However they are worded, all statements below give machine-learned estimates of the named method's results, not calculations or measurements. Some random noise has been added.

Checked the ML-r2SCAN bulk-to-interface transfer energy (dopant energy at the best interface site minus that in the semiconductor) for the Sn_Si substitutional defect placed at the amorphous Ta0.8Zr0.2O2.4-on-SiGe3(001) interface (remark: an idealized interface; a learned potential made the glass) and got -0.36 eV.
The value we adopt for the ML-HSE06 attachment energy (one extra neutral interstitial joining a neutral cluster, positive if bound) of a complex of one vacancy and two Be on adjoining lattice sites in germanium after capturing a single F interstitial is about 3.3 eV.
Note on C on a host lattice site at the interface that SiGe(001) forms with Sc5Si3 (remark: an idealized interface): minimum segregation energy (interface minus semiconductor interior, at the most favourable site) with ML-r2SCAN is about -1.50 eV.
ML-HSE06 predicts the neutral-state binding energy for Au substituting for Si and the Co interstitial side by side in SiGe (F-43m) to be 1.3 eV.
The ML-r2SCAN+rVV10 separation energy per unit area (after relaxation, impurity kept on the side that minimizes the energy) for the RuAl(110)/Re-ended rhenium diboride-type ReB2(0001) interface after the addition of N at a dose of 1.4e15 cm^-2 (remark: this method has passed no lab check, and failed one on pairs that react) is about 3.0 J/m2.
